According to ML-r2SCAN+rVV10 with HSE06 band edges, a Cu₃Au(111) contact on Si₂N₂O(110) (remark: this method failed a lab check) has an electron barrier height of 4.28 eV.

According to ML-r2SCAN+rVV10, 1L SnO on a TiC(100) electrode has an unrelaxed work of adhesion of 0.77 J m⁻².

According to ML-r²SCAN, BO₂SnY (space group Cmmm, #65) has a bulk modulus B0 of 82 GPa.

At the ML-HSE06 level, Li in an interstitial position in NaO₃P (space group P-1, #2) (remark: further charges may be stable) shows a (+1/0) thermodynamic transition level above the valence band edge of 6.33 eV.

According to an ML model of the study of adsorption in HSE06 (starting from r2SCAN's structures), the O₇Ru₂Sr₃(100) surface (space group Cmc2₁, #36) has an E_ads of OH (HSE06) of 0.77 eV.

At the ML-r2SCAN+rVV10 level, the ordered Cs₀.₅K₀.₅PbCl₃(100) surface (space group Amm2, #38) shows an E_vac − E_VBM of 6.06 eV.

At the ML-RPBE level, the BaCaRh₂SrTa(100) surface (space group C2, #5) shows a H adsorption energy (RPBE) of -0.56 eV.

According to ML-r²SCAN, HSbSr₂ (space group P2₁/c, #14) has a valence-band hole effective mass of 0.66 m_0.